Estimates for ideal, clean interfaces

tetragonal Sr2Nb5O9 (001) on rhombohedral KErS2 (0001)
functional: surrogate r2SCAN+rVV10
remark: this method failed a lab check: work of separation
interfacial work of separation: 0.4 J m⁻²

C2/m CoGe(100) on Pnnm Bi2O2S(021)
functional: surrogate r2SCAN+rVV10
remark: this method failed a lab check: work of separation
interfacial work of separation: 1 J m⁻²

Zn (0001) coating on Hf-terminated SrHfO3 (101)
functional: surrogate r2SCAN+rVV10
remark: this method failed a lab check: a work of adhesion's change between two substrates
interfacial work of separation: 0.8 J m⁻²

cubic BaMoO3 (100) on tetragonal BaZrN2 (001)
functional: surrogate r2SCAN+rVV10
remark: this method failed a lab check: work of separation
interfacial work of separation: 3.4 J m⁻²